Predictions of a model fitted to DFT for materials that may not exist (not calculations):

RuFeTiSi [F-43m, #216] by ML-DFT (r2SCAN) -> hole effective mass mh* 0.4 m_e
SrIn2O4 [Fddd] by ML-r2SCAN+rVV10 -> hole effective mass mh* 2.9 m_e
IrFr2H4 [I4/mmm, #139] by ML-DFT (r2SCAN) -> hole effective mass mh* 5 m_e
HgNO2 [P2_1/c, #14] by ML-DFT (r2SCAN) -> hole effective mass mh* 1.4 m_e
AmAu3O6 [C2/m] by ML-r2SCAN+rVV10 -> hole effective mass mh* 4 m_e
Ca3InAs3 [Pnma] by ML-r2SCAN+rVV10 -> hole effective mass mh* 0.5 m_e
NbTlF5 [P2_1/c, #14] by ML-r2SCAN+U -> hole effective mass mh* 15 m_e
RuNa2H6 [Fm-3m, #225] by ML-DFT (r2SCAN) -> hole effective mass mh* 13 m_e